Predictions of a model fitted to DFT for known or invented materials (not calculations).

With ML-r2SCAN+rVV10 with HSE06 band edges, we obtain for the hexagonal Nb$_2$AlC(0001)/cubic FeS$_2$(100) interface (remark: this method failed a lab check) an n-type SBH of 0.4 eV.
Calculations on the trigonal HfTe$_2$(0001)/cubic CdTe(111)A interface, lattice match 3 with ML-r2SCAN+rVV10 with HSE06 band edges (remark: this method failed a lab check) yield an n-type SBH of 1.2 eV.
Calculations on the fcc Pd(100)/rock-salt LiF(100) interface with ML-r2SCAN+rVV10 with HSE06 band edges (remark: this method failed a lab check) yield an n-type SBH of 5.6 eV.
With ML-r2SCAN+rVV10 with HSE06 band edges, we obtain for the cubic ZrN(100)/rhombohedral InSe(0001) interface (remark: this method failed a lab check) an n-type SBH of 0.1 eV.
With ML-r2SCAN+rVV10 with HSE06 band edges, we obtain for the hexagonal YB$_2$(11$\bar{2}$0)/hexagonal MoS$_2$(0001) interface (remark: this method failed a lab check) an n-type SBH of 0.4 eV.
Calculations on the hexagonal Ta$_2$AlC(0001)/tetragonal AlInP$_2$(112) [zincblende (110)] interface with ML-r2SCAN+rVV10 with HSE06 band edges (remark: this method failed a lab check) yield an n-type SBH of 0.7 eV.
With ML-r2SCAN+rVV10 with HSE06 band edges, we obtain for P63/mcm Ti5Si3(10-10) on P63mc ZnO(10-10) (remark: this method failed a lab check) an n-type SBH of -0.2 eV.
With ML-r2SCAN+rVV10 with HSE06 band edges, we obtain for the bcc W(110)/xenotime TbPO$_4$(110) interface (remark: this method failed a lab check; 4f levels left out) an n-type SBH of 3.0 eV.
Calculations on the tetragonal CoPt(101)/hexagonal MoTe$_2$(0001) interface, lattice match 2 with ML-r2SCAN+rVV10 with HSE06 band edges (remark: this method failed a lab check) yield an n-type SBH of 0.4 eV.
With ML-r2SCAN+rVV10 with HSE06 band edges, we obtain for P63/mmc ZrNi3(10-10) on P-4m2 Si3Ge(112) [diamond structure (110)] (remark: this method failed a lab check) an n-type SBH of 0.5 eV.
With ML-r2SCAN+rVV10 with HSE06 band edges, we obtain for the WC-type MoP(10$\bar{1}$0)/ferroelectric orthorhombic HfO$_2$(110) interface, lattice match 2 (remark: this method failed a lab check) an n-type SBH of 2.3 eV.
With ML-r2SCAN+rVV10 with HSE06 band edges, we obtain for Fm-3m ThSe(100) on Fm-3m BaF2(111) (remark: this method failed a lab check) an n-type SBH of 1.2 eV.
Calculations on the monoclinic NbSb$_2$(001)/pyrochlore La$_2$Zr$_2$O$_7$(110) interface with ML-r2SCAN+rVV10 with HSE06 band edges (remark: this method failed a lab check) yield an n-type SBH of 1.5 eV.
Calculations on Pm-3m ZrRu(100) on Imma Zn2SnO4(001) [spinel (100)] with ML-r2SCAN+rVV10 with HSE06 band edges (remark: this method failed a lab check) yield an n-type SBH of -0.2 eV.
With ML-r2SCAN+rVV10 with HSE06 band edges, we obtain for the WC-type MoP(10$\bar{1}$1)/c-BN(100) interface (remark: this method failed a lab check) an n-type SBH of 3.4 eV.
With ML-r2SCAN+rVV10 with HSE06 band edges, we obtain for P63/mmc ZrNi3(10-10) on Pmn21 Cu2ZnSiS4(010) (remark: this method failed a lab check) an n-type SBH of 1.4 eV.
With ML-r2SCAN+rVV10 with HSE06 band edges, we obtain for the bcc Nb(110)/wurtz-stannite Cu$_2$MgSiS$_4$(110) interface (remark: this method failed a lab check) an n-type SBH of 1.5 eV.
Calculations on the AlB2-type YSi$_2$(10$\bar{1}$0)/tetragonal Ba$_2$ZnN$_2$(110) interface with ML-r2SCAN+rVV10 with HSE06 band edges (remark: this method failed a lab check) yield an n-type SBH of 0.0 eV.
Calculations on the monoclinic Pt$_5$Se$_4$(001)/orthorhombic Rb$_2$ZnCl$_4$(010) interface with ML-r2SCAN+rVV10 with HSE06 band edges (remark: this method failed a lab check) yield an n-type SBH of 2.7 eV.
With ML-r2SCAN+rVV10 with HSE06 band edges, we obtain for P63/mcm Ti5Si3(10-10) on Cmcm CaSO4(010) (remark: this method failed a lab check) an n-type SBH of 2.1 eV.
With ML-r2SCAN+rVV10 with HSE06 band edges, we obtain for the hexagonal TaSi$_2$(10$\bar{1}$0)/tetragonal SrHCl(001) interface (remark: this method failed a lab check) an n-type SBH of 1.4 eV.
Calculations on the cubic ScAl$_3$(111)/cubic BP(110) interface with ML-r2SCAN+rVV10 with HSE06 band edges (remark: this method failed a lab check) yield an n-type SBH of 1.2 eV.
Calculations on the hexagonal MoC(11$\bar{2}$0)/orthorhombic BaZnOS(110) interface, lattice match 3 with ML-r2SCAN+rVV10 with HSE06 band edges (remark: this method failed a lab check) yield an n-type SBH of 1.6 eV.
With ML-r2SCAN+rVV10 with HSE06 band edges, we obtain for the fcc Pt(111)/cubic Rb$_2$Se(110) interface (remark: this method failed a lab check) an n-type SBH of 0.7 eV.